Neither calculated nor measured, every value below is a machine-learned model's estimate of what the named method would find. Some random noise has been added.

We consider the first-neighbour pair formed by a single vacancy and a substitutional Au atom in Ge, for which the surrogate HSE06 complex binding energy (sum of the two neutral formation energies minus that of the neutral pair) is about 1.20 eV.
Going by surrogate HSE06, the total binding energy for a vacant site bordered by two Ge and two N in substitutional positions in silicon (remark: all defects neutral) should be 5.9 eV.
Estimated pair binding strength (energy by which the neutral pair lies below its separate neutral constituents) for an extra Co atom between lattice sites directly beside Co occupying one Si site in SiGe (surrogate HSE06): 1.85 eV.
Checked the surrogate HSE06 binding energy for an extra B atom between lattice sites paired with a substitutional Be atom at nearest-neighbour distance in Ge (Fd-3m) (remark: all defects neutral) and got 1.93 eV.
Question: For the 1NN complex of substitutional Cd on the Ge site with substitutional Au in germanium, what is the complex binding energy (sum of the two neutral formation energies minus that of the neutral pair) in surrogate HSE06? Answer: 0.96 eV.
For a vacancy with one S and three C on neighbouring lattice sites in Ge (Fd-3m), surrogate HSE06 gives the total association energy (energy released when the vacancy and all dopants come together, all species neutral) as 2.9 eV.
The surrogate HSE06 sequential binding energy (energy with which the preformed neutral cluster holds one further neutral interstitial) for a dopant-vacancy complex of composition AlV in silicon with interstitial Pt attached is about 4.5 eV.
System: Hf on the Si sublattice paired with a single Re atom replacing Ge at nearest-neighbour distance in SiGe, ordered as zinc blende (the real alloy is random); functional: surrogate HSE06; pair stabilization energy (energy saved by combining two neutral defects into a neutral complex): 1.2 eV.
We report the surrogate HSE06 pair binding energy for the 1NN complex of Na on a host lattice site with N at a site normally held by Si in silicon (remark: all defects neutral) as about 3.3 eV.
For the trap binding energy (last interstitial only, all species neutral, positive if trapped) of the W interstitial trapped by the dopant-decorated vacancy Sb4V in Ge, surrogate HSE06 yields 1.49 eV.
The predicted binding energy (neutral pair relative to its separate neutral parts, positive if bound) for a pair of adjacent defects in silicon comprising the Mg-on-Si substitution and the Ni_i defect, using surrogate HSE06, is 1.5 eV.
